# Learned estimates of DFT results (not calculations)

Task: estimate the ML-r²SCAN+rVV10 result for Al17.4Zr10.5Ge8.3O63.8 glass (remark: a learned potential made the glass).
Answer: formation energy E_f -2.98 eV per atom

Task: estimate the ML-r²SCAN+rVV10 result for ZrAsS glass (atomic ratio Zr:As:S = 15:21:64) (remark: a learned potential made the glass).
Answer: formation energy E_f -0.52 eV per atom

Q: What does ML-r²SCAN+rVV10 give for Bi24.7Ti12.7O62.5 glass (remark: a learned potential made the glass)?
A: The formation energy E_f is -2.10 eV per atom.

Task: estimate the ML-DFT (r2SCAN) result for non-crystalline YSiP (atomic ratio Y:Si:P = 77:12:11) (remark: a learned potential made the glass).
Answer: formation energy E_f -0.47 eV per atom

Task: estimate the ML-r²SCAN+rVV10 result for Hf19.1Al8.9La3.9Si3.5O64.5 glass (remark: a learned potential made the glass).
Answer: formation energy E_f -3.55 eV per atom

Task: estimate the ML-r²SCAN+rVV10 result for amorphous Hf70C12H18 at 2.172 g/cm³ (remark: a learned potential made the glass).
Answer: formation energy E_f -0.22 eV per atom

Q: What does ML-r²SCAN+rVV10 give for Ti9.5Hf9.2Ta8.5Y5.6O67.2 glass (remark: a learned potential made the glass)?
A: The formation energy E_f is -3.46 eV per atom.

Task: estimate the ML-r²SCAN+rVV10 result for Si–Nb–O–N glass (25.3 at.% Si, 9.3 at.% Nb, 48.4 at.% O and 17 at.% N) (remark: a learned potential made the glass).
Answer: formation energy E_f -2.36 eV per atom

Task: estimate the ML-r²SCAN+rVV10 result for non-crystalline Sb57Si24S19 (remark: a learned potential made the glass).
Answer: formation energy E_f 0.00 eV per atom

Task: estimate the ML-r²SCAN+rVV10 result for amorphous Ga56Sb23Ta17Zr4 oxide (remark: a learned potential made the glass).
Answer: formation energy E_f -2.16 eV per atom

Task: estimate the ML-r²SCAN+rVV10 result for amorphous Sn39Zn27Al20Ga14 oxide (remark: a learned potential made the glass).
Answer: formation energy E_f -2.03 eV per atom

Task: estimate the ML-r²SCAN+rVV10 result for Bi31.2Zr7.3O61.5 glass (remark: a learned potential made the glass).
Answer: formation energy E_f -1.81 eV per atom

Task: estimate the ML-r²SCAN+rVV10 result for SbSeS glass (atomic ratio Sb:Se:S = 35:51:14) (remark: a learned potential made the glass).
Answer: formation energy E_f -0.15 eV per atom

Task: estimate the ML-r²SCAN+rVV10 result for amorphous Si81Ge19 oxide (remark: a learned potential made the glass).
Answer: formation energy E_f -2.72 eV per atom

Task: estimate the ML-r²SCAN+rVV10 result for amorphous Ge52Ti10Se6Te32 (remark: a learned potential made the glass).
Answer: formation energy E_f -0.06 eV per atom

Task: estimate the ML-r²SCAN+rVV10 result for amorphous W63Nb30Bi7 oxide (remark: a learned potential made the glass).
Answer: formation energy E_f -2.34 eV per atom